compound, space group, theory, Pugh's ratio B/G
BiMg2VO8, "Cmmm, orthorhombic", ML-r2SCAN, 2.0